Machine-learning estimates, not calculations

[estimated r2SCAN] WC-type TaN (P-6m2, hexagonal), iodine–vacancy pair moving on the tantalum sublattice: migration barrier = 3.87 eV
[ML-estimated HSE06] HfSiO4 (I41/amd), As on Hf's site next to Cu on Hf's site (remark: shallow levels aren't counted): acceptor level (0/-1) above E_v = 1.79 eV